# ML estimates

At the ML-r2SCAN with spin–orbit coupling level, MnSr<sub>2</sub>SbO<sub>6</sub> (I4/m, tetragonal) shows an energy separation of the spin-split conduction bands of 0.0 meV.

According to ML-r2SCAN with spin–orbit coupling, ZnMgLaSbO<sub>6</sub> (P-1, triclinic) has an energy separation of the spin-split conduction bands of 0.0 meV.

According to ML-r2SCAN with spin–orbit coupling, GaHg<sub>2</sub>AgF<sub>8</sub> (P2/m, monoclinic) has an energy separation of the spin-split conduction bands of 0.0 meV.

According to ML-r2SCAN with spin–orbit coupling, Sc<sub>2</sub>SiO<sub>5</sub> (scandium oxyorthosilicate) (P2<sub>1</sub>/c, monoclinic) has an energy separation of the spin-split conduction bands of 0.0 meV.

According to ML-r2SCAN with spin–orbit coupling, Ba3O2Te (Cmcm) has an energy separation of the spin-split conduction bands of 0.0 meV.

At the ML-r2SCAN with spin–orbit coupling level, NbFrBr<sub>6</sub> (C2/c, monoclinic) shows an energy separation of the spin-split conduction bands of 0.0 meV.

According to ML-r2SCAN with spin–orbit coupling, Na<sub>3</sub>InF<sub>6</sub> (sodium hexafluoroindate) (P2<sub>1</sub>/c, monoclinic) has an energy separation of the spin-split conduction bands of 0.0 meV.

According to ML-r2SCAN with spin–orbit coupling, ScBiK<sub>2</sub>Te<sub>4</sub> (P2/m, monoclinic) has an energy separation of the spin-split conduction bands of 0.0 meV.

At the ML-r2SCAN with spin–orbit coupling level, CaLuRbS<sub>3</sub> (Cmcm, orthorhombic) shows an energy separation of the spin-split conduction bands of 0.0 meV.

According to ML-r2SCAN with spin–orbit coupling, Cs3TlI4 (Im-3m) has an energy separation of the spin-split conduction bands of 0.0 meV.

According to ML-r2SCAN with spin–orbit coupling, La2TaTi2NbO12 (C2) has an energy separation of the spin-split conduction bands of 2.2 meV.

According to ML-r2SCAN with spin–orbit coupling, RbAtBr<sub>4</sub> (C2/c, monoclinic) has an energy separation of the spin-split conduction bands of 0.0 meV.